Neural-network predictions for materials that may not exist.

formula & space group & system & functional & remark & result \\
\hline
MgSc$_{2}$O$_{4}$ (magnesium scandium oxide) & #74 & (100) slab & ML-r²SCAN & - & VBM depth below vacuum 5.87 eV \\
Hf$_{2}$Zr$_{8}$GaN$_{10}$ (hafnium zirconium gallium nitride) & #63 & (150) slab & ML-r²SCAN & - & surface energy per unit area 1.77 J/m² \\
diiridium phosphide (Ir$_{2}$P) & #225 & (100) slab & ML-GGA-PBEsol & - & surface energy per unit area 2.23 J/m² \\
Zn$_{0.5}$Mg$_{0.5}$Se$_{0.75}$Te$_{0.25}$–In$_{0.375}$Al$_{0.625}$As$_{0.4375}$P$_{0.5625}$ heterointerface, coherently strained to (001)-oriented InP & - & - & ML-HSE06 + spin-orbit coupling & this method failed a lab check & valence band offset ΔE$_{v}$ (positive if lower in In$_{0.375}$Al$_{0.625}$As$_{0.4375}$P$_{0.5625}$) -0.49 eV \\